Estimates, from a fitted model

Columns: ML-estimated Debye temperature [K]; ML-estimated volume per atom [Å³]; ML-estimated thermal conductivity [W m⁻¹ K⁻¹]; ML-estimated bulk modulus [GPa]; ML-estimated modulus of rigidity [GPa]
BaCu3Os0.12Ru3.88O12: 469 10.72 4.92 220 76
Sc3Ni: 295 20.4 2.48 72 24.1
CeSi3Ni: 408 16.92 13.2 114 72
CsH0.2F0.8: 147 28.4 0.66 18.6 8.0
BaLaP2O6: 347 15.12 1.99 66 30.7
FI: 138 25.2 1.21 11.7 7.2
trigonal CuIr2Te3.8S0.2 (P-3m1): 158 22.7 4.02 75 24.1
Hf0.6Ti0.4B1.97: 835 9.34 97 251 255
VPbSe2: 172 22.5 1.37 57 23.5
Nb0.768Re0.032NiSb: 309 18.08 7.6 133 59
tetragonal BaNi2Sb2 (I4/mmm): 205 22.6 14.8 55 24.2
CrMnFeCoCu: 396 12.28 13.9 127 68
Mn0.97Ge1.03: 411 13.92 7.0 102 60
Fe2GeO: 341 12.03 7.3 119 51
Mg3As0.75Sb0.7425Bi0.4975Te0.01: 231 24.9 1.22 46.3 17.9
Pt2AsIn2: 194 19.43 17.3 122 33.2